Estimated by a model fitted to DFT

{"formula": "InP", "case": "As-Mn pair (As_{In}–Mn_{In})", "xc": "estimated hybrid DFT (HSE06)", "binding energy of the complex (As_{In}[0] + Mn_{In}[-] ⇌ (As_{In}-Mn_{In})[-], energy released on pairing) [eV]": 0.11}
{"formula": "CdTe", "case": "Co-Li pair (Coᵢ–Liᵢ)", "xc": "surrogate hybrid DFT (HSE06)", "binding energy of the complex (Coᵢ[+] + Liᵢ[+] ⇌ (Coᵢ-Liᵢ)[2+], energy released on pairing) [eV]": -0.23}
{"formula": "AlN", "case": "Ag-Zr pair (Ag_{Al}–Zr_{Al})", "xc": "ML-hybrid DFT (HSE06)", "binding energy of the complex (Ag_{Al}[-] + Zr_{Al}[+] ⇌ (Ag_{Al}-Zr_{Al})[0], energy released on pairing) [eV]": 0.75}
{"formula": "α-Al₂O₃", "sg": "No. 167", "case": "vacancy-Mn pair (V_{O}–Mnᵢ)", "xc": "estimated hybrid DFT (HSE06)", "binding energy of the complex (Fermi energy at the conduction band edge, energy released on pairing) [eV]": 2}
{"formula": "GaP", "case": "In-S pair (In_{Ga}–S_{P})", "xc": "ML-estimated hybrid DFT (HSE06)", "binding energy of the complex (neutral defects, energy released on pairing) [eV]": 0.1}
{"formula": "β-Ga₂O₃", "case": "Ag-N pair (Ag_{Ga}–Nᵢ)", "xc": "ML-estimated hybrid DFT (HSE06)", "binding energy of the complex (Fermi energy at mid-gap, energy released on pairing) [eV]": 1.61}
{"formula": "α-quartz SiO₂", "sg": "No. 154", "case": "Mg-O pair (Mg_{Si}–Oᵢ)", "xc": "ML-predicted hybrid DFT (HSE06)", "binding energy of the complex (Mg_{Si}[+] + Oᵢ[+] ⇌ (Mg_{Si}-Oᵢ)[2+], energy released on pairing) [eV]": 2.57}
{"formula": "hexagonal La2O3", "sg": "P-3m1", "case": "As on O's site next to W on La's site", "xc": "ML-hybrid DFT (HSE06)", "binding energy of the complex (As_{O}[5+] + W_{La}[3+] ⇌ (As_{O}-W_{La})[8+], energy released on pairing) [eV]": -1.05}
{"formula": "rutile SnO₂", "case": "C-Cl pair (C_{O}–Cl_{O})", "xc": "estimated hybrid DFT (HSE06)", "binding energy of the complex (Fermi energy at the valence band edge, energy released on pairing) [eV]": -1.64}
{"formula": "ZnO", "case": "Ti-Ti pair (Ti_{Zn}–Ti_{Zn})", "xc": "surrogate hybrid DFT (HSE06)", "binding energy of the complex (Ti_{Zn}[+] + Ti_{Zn}[+] ⇌ (Ti_{Zn}-Ti_{Zn})[2+], energy released on pairing) [eV]": -0.21}
{"formula": "α-SnO", "case": "Li-N pair (Liᵢ–Nᵢ)", "xc": "estimated hybrid DFT (HSE06)", "binding energy of the complex (neutral defects, energy released on pairing) [eV]": 1.34}
{"formula": "GaAs", "case": "As-K pair (Asᵢ–Kᵢ)", "xc": "ML-hybrid DFT (HSE06)", "binding energy of the complex (Asᵢ[0] + Kᵢ[+] ⇌ (Asᵢ-Kᵢ)[+], energy released on pairing) [eV]": 0.29}
{"formula": "m-ZrO₂", "case": "Nb-P pair (Nb_{Zr}–P_{Zr})", "xc": "ML-estimated hybrid DFT (HSE06)", "binding energy of the complex (Nb_{Zr}[+] + P_{Zr}[+] ⇌ (Nb_{Zr}-P_{Zr})[2+], energy released on pairing) [eV]": 0.24}
{"formula": "Si", "case": "S-F pair (S_{Si}–Fᵢ)", "xc": "ML-estimated hybrid DFT (HSE06)", "binding energy of the complex (neutral defects, energy released on pairing) [eV]": 1.86}
{"formula": "cuprite Cu₂O", "case": "Ge-Y pair (Ge_{Cu}–Y_{Cu})", "xc": "ML-predicted hybrid DFT (HSE06)", "binding energy of the complex (Fermi energy at mid-gap, energy released on pairing) [eV]": -0.11}
{"formula": "2H-WS₂", "sg": "No. 194", "case": "As-Ta pair (As_{W}–Ta_{W})", "xc": "ML-estimated hybrid DFT (HSE06)", "binding energy of the complex (Fermi energy at the valence band edge, energy released on pairing) [eV]": -0.02}
{"formula": "Ge", "case": "S-Zn pair (S_{Ge}–Zn_{Ge})", "xc": "ML-estimated hybrid DFT (HSE06)", "binding energy of the complex (neutral defects, energy released on pairing) [eV]": 2.47}
{"formula": "Si₂N₂O", "sg": "No. 36", "case": "C-Cl pair (C_{N}–Cl_{N})", "xc": "ML-estimated hybrid DFT (HSE06)", "binding energy of the complex (neutral defects, energy released on pairing) [eV]": 1.7}
{"formula": "tetragonal SrTiO₃", "sg": "No. 140", "case": "pair made of a Mo atom occupying a Sr lattice site and the vanadium interstitial", "xc": "surrogate hybrid DFT (HSE06)", "binding energy of the complex (Mo_{Sr}[-] + vanadiumᵢ[0] ⇌ (Mo_{Sr}-vanadiumᵢ)[-], energy released on pairing) [eV]": 1.39}
{"formula": "zinc-blende SiGe", "case": "Sn-N pair (Sn_{Si}–Nᵢ), modeled as an ordered alloy", "xc": "surrogate hybrid DFT (HSE06)", "binding energy of the complex (neutral defects, energy released on pairing) [eV]": 0.12}
{"formula": "beta-Si3N4", "sg": "P63/m", "case": "Be on Si's site next to P on Si's site", "xc": "ML-estimated hybrid DFT (HSE06)", "binding energy of the complex (Be_{Si}[2-] + P_{Si}[+] ⇌ (Be_{Si}-P_{Si})[-], energy released on pairing) [eV]": 1.48}
{"formula": "monoclinic HfO₂", "sg": "No. 14", "case": "N-Na pair (N_{O}–Naᵢ)", "xc": "ML-hybrid DFT (HSE06)", "binding energy of the complex (N_{O}[-] + Naᵢ[-] ⇌ (N_{O}-Naᵢ)[2-], energy released on pairing) [eV]": 0.03}
{"formula": "molybdenite (MoS₂)", "sg": "No. 194", "case": "vacancy-K pair (V_{Mo}–Kᵢ)", "xc": "estimated hybrid DFT (HSE06)", "binding energy of the complex (V_{Mo}[3-] + Kᵢ[+] ⇌ (V_{Mo}-Kᵢ)[2-], energy released on pairing) [eV]": 1.95}
{"formula": "bixbyite In₂O₃", "case": "W-vacancy pair (W_{In}–V_{O})", "xc": "surrogate hybrid DFT (HSE06)", "binding energy of the complex (neutral defects, energy released on pairing) [eV]": 0.15}